Calculated results with some random noise added

Compound  Space group  Case  Theory  Remark  Result
GaN  -  pair made of a magnesium atom occupying a gallium lattice site and an iron atom occupying a gallium lattice site (Mg<sub>Ga</sub>–Fe<sub>Ga</sub>)  approximate hybrid DFT (HSE06)  -  E<sub>b</sub> (positive = bound) for Fe<sub>Ga</sub><sup>0</sup> + Mg<sub>Ga</sub><sup>0</sup> → (Fe<sub>Ga</sub>-Mg<sub>Ga</sub>)<sup>0</sup> 0.54 eV
monoclinic ZrO<sub>2</sub>  -  pair made of interstitial fluorine and a silicon atom occupying a zirconium lattice site (F<sub>i</sub>–Si<sub>Zr</sub>)  approximate hybrid DFT (HSE06)  Si_Zr–F_i can rearrange into a lower defect; F_i can rearrange into a lower defect  E<sub>b</sub> (positive = bound) for Si<sub>Zr</sub><sup>0</sup> + F<sub>i</sub><sup>-</sup> → (Si<sub>Zr</sub>-F<sub>i</sub>)<sup>-</sup> 0.75 eV
alpha-Al<sub>2</sub>O<sub>3</sub>  R-3c, No. 167  pair made of interstitial hydrogen and a magnesium atom occupying an aluminum lattice site (H<sub>i</sub>–Mg<sub>Al</sub>)  approximate hybrid DFT (HSE06)  -  E<sub>b</sub> (positive = bound) for Mg<sub>Al</sub><sup>-</sup> + H<sub>i</sub><sup>+</sup> → (Mg<sub>Al</sub>-H<sub>i</sub>)<sup>0</sup> 0.74 eV
Si  -  silicon-vacancy-assisted migration of silicon-site arsenic, charge state 0, unpaired electrons: 1  approximate DFT (r2SCAN)  -  three-dimensional migration energy 0.78 eV
ZnGaInO<sub>4</sub>  P2/m, No. 10  nitrogen atom occupying an oxygen lattice site (N<sub>O</sub>), ordered alloy phase  approximate hybrid DFT (HSE06)  N_O(+4) may not be converged  (4+/0) level relative to the valence band maximum 1.3 eV
baddeleyite-type HfO<sub>2</sub>  -  pair made of a tungsten atom occupying a hafnium lattice site and a sulfur atom occupying an oxygen lattice site (W<sub>Hf</sub>–S<sub>O</sub>)  approximate hybrid DFT (HSE06)  S_O–W_Hf(+6) may not be converged; the host may rearrange around S_O–W_Hf(+6); a level of S_O–W_Hf may be missing  E<sub>b</sub> (positive = bound) for S<sub>O</sub><sup>4+</sup> + W<sub>Hf</sub><sup>2+</sup> → (S<sub>O</sub>-W<sub>Hf</sub>)<sup>6+</sup> -1.35 eV
InP  -  interstitial carbon (C<sub>i</sub>) diffusion, charge state +2  approximate DFT (r2SCAN)  -  three-dimensional migration energy 1.05 eV
beta-Si<sub>3</sub>N<sub>4</sub>  P6<sub>3</sub>/m, No. 176  pair made of a nitrogen monovacancy and a hafnium atom occupying a silicon lattice site (V<sub>N</sub>–Hf<sub>Si</sub>)  approximate hybrid DFT (HSE06)  -  E<sub>b</sub> (positive = bound) for Hf<sub>Si</sub><sup>0</sup> + V<sub>N</sub><sup>-</sup> → (Hf<sub>Si</sub>-V<sub>N</sub>)<sup>-</sup> 2.58 eV
zircon-type HfSiO<sub>4</sub>  -  interstitial argon (Ar<sub>i</sub>) diffusion, charge state 0  approximate DFT (r2SCAN)  -  energy barrier for migration along [0 0 1] 0.1 eV
tetragonal rutile SnO<sub>2</sub>  -  pair made of an oxygen monovacancy and an aluminum atom occupying a tin lattice site (V<sub>O</sub>–Al<sub>Sn</sub>)  approximate hybrid DFT (HSE06)  at or just beyond a band edge in HSE06  (+/0) level's depth below the conduction band minimum 0.06 eV
GaAs  -  pair made of a gallium monovacancy and a boron atom occupying a gallium lattice site (V<sub>Ga</sub>–B<sub>Ga</sub>)  approximate hybrid DFT (HSE06)  B_Ga–v_Ga can rearrange into a lower defect; v_Ga can rearrange into a lower defect  E<sub>b</sub> (positive = bound) for neutral pair from neutral constituents 0.11 eV
α-quartz GeO<sub>2</sub>  -  interstitial zirconium (Zr<sub>i</sub>) diffusion, charge state +4  approximate DFT (r2SCAN)  -  energy barrier for migration along [0 0 1] 1.12 eV
hexagonal La<sub>2</sub>O<sub>3</sub>  -  pair made of a strontium atom occupying a lanthanum lattice site and an aluminum atom occupying a lanthanum lattice site (Sr<sub>La</sub>–Al<sub>La</sub>)  approximate hybrid DFT (HSE06)  the host may rearrange around Al_La–Sr_La(+1)  E<sub>b</sub> (positive = bound) for Al<sub>La</sub><sup>+</sup> + Sr<sub>La</sub><sup>0</sup> → (Al<sub>La</sub>-Sr<sub>La</sub>)<sup>+</sup> 0.27 eV
ZnTe  -  interstitial platinum (Pt<sub>i</sub>) diffusion, charge state 0  approximate DFT (r2SCAN)  -  three-dimensional migration energy 0.09 eV
β-Ga2O3  C2/m  Ca on Ga's site next to In on Ga's site  approximate hybrid DFT (HSE06)  -  E<sub>b</sub> (positive = bound) for Ca<sub>Ga</sub><sup>0</sup> + In<sub>Ga</sub><sup>0</sup> → (Ca<sub>Ga</sub>-In<sub>Ga</sub>)<sup>0</sup> 0.29 eV
4H-SiC  -  pair made of a titanium atom occupying a silicon lattice site and an oxygen atom occupying a carbon lattice site (Ti<sub>Si</sub>–O<sub>C</sub>)  approximate hybrid DFT (HSE06)  -  (+/0) level relative to the valence band maximum 2.05 eV
Ge  -  germanium-vacancy-assisted migration of germanium-site antimony, charge state -2, unpaired electrons: 1  approximate hybrid DFT (HSE06)  At the lowest form or the saddle a carrier is only weakly bound, and spreads over much of the supercell; The program warned of excitonic_instability at the lowest form or on the highest hop, so an electronic state may not be the lowest  three-dimensional migration energy 0.94 eV
AlAs  -  pair made of an oxygen atom occupying an arsenic lattice site and a carbon atom occupying an arsenic lattice site (O<sub>As</sub>–C<sub>As</sub>)  approximate hybrid DFT (HSE06)  -  E<sub>b</sub> (positive = bound) for C<sub>As</sub><sup>-</sup> + O<sub>As</sub><sup>-</sup> → (C<sub>As</sub>-O<sub>As</sub>)<sup>2-</sup> -0.09 eV
alpha-quartz SiO<sub>2</sub>  -  pair made of a magnesium atom occupying a silicon lattice site and a carbon atom occupying an oxygen lattice site (Mg<sub>Si</sub>–C<sub>O</sub>)  approximate hybrid DFT (HSE06)  -  (0/-) level relative to the valence band maximum 5.02 eV
zinc-blende GaP  F-43m  S on P's site next to a vacancy of P  approximate hybrid DFT (HSE06)  S_P–v_P(-1) can rearrange into a lower defect; the host may rearrange around S_P–v_P(-1); S_P–v_P(-2) can rearrange into a lower defect; S_P–v_P can rearrange into a lower defect  (-/2-) level relative to the valence band maximum 2.23 eV
wurtzite AlN  P63mc  Y on Al's site next to Zn on Al's site  approximate hybrid DFT (HSE06)  -  (+/0) level relative to the valence band maximum 0.39 eV
hexagonal BN  -  interstitial zirconium (Zr<sub>i</sub>) diffusion, charge state +2, unpaired electrons: 2  approximate hybrid DFT (HSE06)  -  (0 0 1) in-plane migration barrier 0.99 eV
tetragonal TiSrO<sub>3</sub>  -  interstitial germanium (Ge<sub>i</sub>) diffusion, charge state +4  approximate DFT (r2SCAN)  -  three-dimensional migration energy 1.19 eV
bixbyite Y<sub>2</sub>O<sub>3</sub>  -  aluminum atom occupying an yttrium lattice site (Al<sub>Y</sub>)  approximate hybrid DFT (HSE06)  -  (+/0) level relative to the valence band maximum 0.96 eV
zinc-blende ZnS  F-43m  Al on Zn's site next to Na on Zn's site  approximate hybrid DFT (HSE06)  -  E<sub>b</sub> (positive = bound) for Al<sub>Zn</sub><sup>+</sup> + Na<sub>Zn</sub><sup>-</sup> → (Al<sub>Zn</sub>-Na<sub>Zn</sub>)<sup>0</sup> 0.53 eV
ZnO  -  pair made of a sulfur atom occupying an oxygen lattice site and a chlorine atom occupying an oxygen lattice site (S<sub>O</sub>–Cl<sub>O</sub>)  approximate hybrid DFT (HSE06)  -  E<sub>b</sub> (positive = bound) for Cl<sub>O</sub><sup>+</sup> + S<sub>O</sub><sup>0</sup> → (Cl<sub>O</sub>-S<sub>O</sub>)<sup>+</sup> -0.07 eV
Pt  -  platinum-vacancy-assisted migration of platinum-site silver  approximate DFT (r2SCAN)  -  three-dimensional migration energy 1.54 eV
ordered Hf<sub>0.5</sub>Zr<sub>0.5</sub>O<sub>2</sub>  Pc, No. 7  pair made of an yttrium atom occupying a zirconium lattice site and a carbon atom occupying an oxygen lattice site (Y<sub>Zr</sub>–C<sub>O</sub>), ordered alloy phase  approximate hybrid DFT (HSE06)  -  (2-/3-) level's depth below the conduction band minimum 1.89 eV
ZnSe  -  pair made of an aluminum atom occupying a zinc lattice site and an aluminum atom occupying a zinc lattice site (Al<sub>Zn</sub>–Al<sub>Zn</sub>)  approximate hybrid DFT (HSE06)  -  E<sub>b</sub> (positive = bound) for E<sub>F</sub> at the VBM -0.48 eV
sinoite (Si<sub>2</sub>N<sub>2</sub>O)  -  pair made of a nitrogen monovacancy and a carbon atom occupying a nitrogen lattice site (V<sub>N</sub>–C<sub>N</sub>)  approximate hybrid DFT (HSE06)  C_N–v_N can rearrange into a lower defect  (-/2-) level relative to the valence band maximum 4.52 eV